About these data: all values are estimated by a machine-learned model of the named method and are neither calculated nor measured. Some random noise has been added.

Going by ML-estimated HSE06, the overall binding energy for a vacancy decorated with one S and one Te on adjacent substitutional sites in germanium (remark: all defects neutral) should be 4.7 eV.
The short answer is that the ML-estimated HSE06 interstitial binding energy (relative to the existing neutral cluster and a distant neutral interstitial, positive if bound) for an interstitial F atom added to a vacant site bordered by three C in substitutional positions in silicon is 3.69 eV.
Based on ML-estimated HSE06, the binding energy (energy released when two neutral defects form a neutral pair) for SiGe, ordered as zinc blende (the real alloy is random) containing Au at an interstitial site and substitutional Cu on the Si site as nearest neighbours is estimated at 1.61 eV.
According to ML-estimated HSE06, the pair binding energy for the nearest-neighbour configuration of an extra B atom between lattice sites and one W atom in place of a host Si atom in silicon (remark: all defects neutral) equals 4.10 eV.
Result for the Al interstitial held at a vacancy whose nearest neighbours include three As in Si, ML-estimated HSE06 level, neutral-interstitial binding energy: 4.8 eV.
